Formula; Space group; System; Theory; Remark; Result
Co impurity in Ti at T = 650 K; -; -; ML-r2SCAN; -; ΔG_seg at grain boundaries -0.7 eV
AgInGeS₄; I4̄; tellurium dopant on a sulfur site; ML-r2SCAN+rVV10 with HSE06 band edges; further charges may be stable; transition level ε(-1/0) measured from the VBM 2.5 eV
amorphous SiAsTe₂; -; -; ML-r2SCAN+D3; a learned potential made the glass; predicted band gap E_g excluding band-tail states 1.3 eV
CaAu₅Si₂; Immm; (017)-oriented surface; ML-r2SCAN; -; vacuum work function 4.4 eV
CsAgSn₃; I4mm; (001)-oriented surface; an ML model of the study of adsorption in HSE06 (starting from r2SCAN+rVV10's structures); -; DFT-HSE06 adsorption energy of atomic hydrogen 0.1 eV
amorphous Al–Zr–Hf–Y–O–N (28.5 at.% Al, 6.5 at.% Zr, 2.9 at.% Hf, 2.9 at.% Y, 46.2 at.% O and 13 at.% N); -; -; ML-r2SCAN; a learned potential made the glass; total dielectric constant (electronic + ionic) 13
NbSe₂/single-layer WSi₂N₄; -; -; ML-r2SCAN+rVV10 with HSE06 band edges; this method failed a lab check; electron Schottky barrier 2.4 eV
amorphous Ta–Ge–O (21.7 at.% Ta, 8 at.% Ge and 70.3 at.% O); -; -; ML-r2SCAN+rVV10; a learned potential made the glass; Young's modulus (Y) 84 GPa
TiS₂/single-layer ZrS₂; -; -; ML-r2SCAN+rVV10; -; unrelaxed work of separation W_sep 0.2 J/m^2
AlGaN₂ (0001) contacted by YZn; -; -; ML-r2SCAN with HSE06 band edges; this method failed a lab check; electron Schottky barrier 1.1 eV
Hf5Ga3 on CdS(0001); -; -; ML-r2SCAN; -; interfacial energy -0.9 J/m^2
amorphous GaGeSbTe (atomic ratio Ga:Ge:Sb:Te = 28:29:8:35); -; -; ML-r2SCAN+rVV10; a learned potential made the glass; E_form -0.1 eV atom⁻¹
Ir (001)/Y-terminated YB₂ (112̄1) stack; -; -; ML-r2SCAN+rVV10; this method failed a lab check; work of separation 4.3 J/m^2
Sr₃Li₃BeGaP₆; P2₁/m; -; ML-r2SCAN+rVV10; -; shear modulus 41 GPa
Ra₃TiTe₅; I4/mcm; vanadium dopant on a titanium site; ML-r2SCAN+rVV10 with HSE06 band edges; further charges may be stable; transition level ε(-1/0) measured from the VBM 0.7 eV
amorphous Si52Ta38Mg10 oxide; -; -; ML-r2SCAN; a learned potential made the glass; E_form -2.9 eV atom⁻¹
Si₃TlPbSe₂; R3̄m; -; ML-HSE06; -; predicted bandgap 0.4 eV
amorphous B–K–Si–Al–O (20.9 at.% B, 12.2 at.% K, 7 at.% Si, 3.5 at.% Al and 56.5 at.% O); -; -; ML-r2SCAN+rVV10; a learned potential made the glass; density (d) 2.1 g/cm^3
ordered Hg₀.₅Mg₀.₅S; Pna2₁; -; ML-HSE06; -; clamped-ion dielectric permittivity ε(∞) 5.1
V₂Te₂O₁₁; P1̄; -; ML-r2SCAN; -; r2SCAN-calculated ε_inf 5.3
Rb₄Li₃HgBiS₆; Cc; vanadium dopant on a mercury site; ML-DD-RSH-CAM; further charges may be stable; transition level ε(0/+1) measured from the VBM 1.8 eV
Ce (001)/C49-type TiSi₂ (111) stack; -; -; ML-r2SCAN+rVV10; this method failed a lab check; work of separation 2.9 J/m^2
AgZn on α-Ga2O3(0001); -; -; ML-r2SCAN with HSE06 band edges; this method failed a lab check; electron Schottky barrier 1.1 eV
SrGeO₂; Pmc2₁; -; ML-r2SCAN; -; r2SCAN-BTE orientationally averaged lattice thermal conductivity at 300 K in the isotopically pure limit 5 W/mK